Task: estimate the ML-r2SCAN result for intermetallic FeRu2Bi (Fm-3m, no. 225).
Answer: imaginary part of the interband dielectric function at 5 eV 8.10

Task: estimate the ML-r²SCAN+rVV10 result for calcium palladium telluride (Ca2Pd2Te) (P4/mbm, no. 127).
Answer: imaginary part of the interband dielectric function at 5 eV 5.86

Q: What does ML-r2SCAN give for yttrium niobium germanide (Y4NbGe6) (Cmmm, no. 65)?
A: The imaginary part of the interband dielectric function at 5 eV is 9.9.

Task: estimate the ML-r²SCAN+rVV10 result for Na2PdPtIn (Cc).
Answer: imaginary part of the interband dielectric function at 5 eV 3.31

Task: estimate the ML-r²SCAN+U result for Ag4MnBr6F (F-43m).
Answer: imaginary part of the interband dielectric function at 5 eV 1.99

Q: What does ML-r2SCAN give for tantalum copper silver oxide (Ta4Cu3Ag5O16) (F-43m, no. 216)?
A: The imaginary part of the interband dielectric function at 5 eV is 4.01.

Task: estimate the ML-r2SCAN result for intermetallic MgNiAu4 (C2/m, no. 12).
Answer: imaginary part of the interband dielectric function at 5 eV 5.07

Q: What does ML-r2SCAN give for intermetallic Rh2CoZn3 (R-3m, no. 166)?
A: The imaginary part of the interband dielectric function at 5 eV is 6.27.

Task: estimate the ML-r2SCAN result for tantalum nickel phosphide (Ta2NiP) (P21/m, no. 11).
Answer: imaginary part of the interband dielectric function at 5 eV 12.0

Task: estimate the ML-r2SCAN result for intermetallic Ti3ReMn2 (P4/mmm, no. 123).
Answer: imaginary part of the interband dielectric function at 5 eV 11.8

Task: estimate the ML-r2SCAN result for Zr2TaNbGe2 (Immm).
Answer: imaginary part of the interband dielectric function at 5 eV 9.6

Q: What does ML-r2SCAN give for Nd4ZnC2P (P-6m2, no. 187)?
A: The imaginary part of the interband dielectric function at 5 eV is 6.82.

Task: estimate the ML-r2SCAN result for intermetallic Y2Cu5Zn12 (R-3m, no. 166).
Answer: imaginary part of the interband dielectric function at 5 eV 6.70

Task: estimate the ML-r2SCAN result for intermetallic Ca2CuIn (Amm2, no. 38).
Answer: imaginary part of the interband dielectric function at 5 eV 3.84

Q: What does ML-r2SCAN give for cobalt nickel germanide (Co2Ni2Ge) (Immm, no. 71)?
A: The imaginary part of the interband dielectric function at 5 eV is 7.46.

Q: What does ML-r2SCAN give for intermetallic FePdZn2 (P4/mmm, no. 123)?
A: The imaginary part of the interband dielectric function at 5 eV is 6.97.

Q: What does ML-r2SCAN give for SrY3Fe6Si2Ru8 (P-6m2, no. 187)?
A: The imaginary part of the interband dielectric function at 5 eV is 7.17.

Q: What does ML-r2SCAN give for intermetallic Sc6Co2Pd19 (Cmmm, no. 65)?
A: The imaginary part of the interband dielectric function at 5 eV is 7.86.

Task: estimate the ML-r2SCAN result for calcium tin phosphide (CaSnP) (Pnma, no. 62).
Answer: imaginary part of the interband dielectric function at 5 eV 8.7

Task: estimate the ML-r2SCAN result for NaSr2Pt3 (Pm-3).
Answer: imaginary part of the interband dielectric function at 5 eV 4.58

Q: What does ML-r²SCAN+rVV10 give for Cu15Sn16Br (R-3m)?
A: The imaginary part of the interband dielectric function at 5 eV is 5.40.

Task: estimate the ML-r2SCAN result for intermetallic PuRhNbGa4 (P4/mmm, no. 123).
Answer: imaginary part of the interband dielectric function at 5 eV 10.9

Q: What does ML-r2SCAN give for intermetallic Y6GaSn2 (P-62m, no. 189)?
A: The imaginary part of the interband dielectric function at 5 eV is 7.28.

Q: What does ML-r2SCAN give for Li2CaCd2Ge2 (R-3m)?
A: The imaginary part of the interband dielectric function at 5 eV is 5.71.

Task: estimate the ML-r2SCAN result for Zr4AlGa8Cu5Ru (P4/mmm).
Answer: imaginary part of the interband dielectric function at 5 eV 11.8

Task: estimate the ML-r2SCAN result for intermetallic RhPt5Ga (P4/mmm, no. 123).
Answer: imaginary part of the interband dielectric function at 5 eV 5.58

Q: What does ML-r2SCAN give for samarium tin nitride (SmSnN2) (Amm2, no. 38)?
A: The imaginary part of the interband dielectric function at 5 eV is 8.12.

Q: What does ML-r2SCAN give for intermetallic Ru4InGa2 (Cmmm, no. 65)?
A: The imaginary part of the interband dielectric function at 5 eV is 8.8.

Task: estimate the ML-r2SCAN result for TiHf4Zr3O8 (R-3m).
Answer: imaginary part of the interband dielectric function at 5 eV 2.62

Task: estimate the ML-r2SCAN result for intermetallic AlMo8Zn2 (C2/m, no. 12).
Answer: imaginary part of the interband dielectric function at 5 eV 13.4

Q: What does ML-r2SCAN give for intermetallic Hf6CuAl2 (P-62m, no. 189)?
A: The imaginary part of the interband dielectric function at 5 eV is 8.14.

Task: estimate the ML-r2SCAN result for calcium palladium gallium germanide (Ca2Pd4GaGe3) (P-4m2, no. 115).
Answer: imaginary part of the interband dielectric function at 5 eV 6.42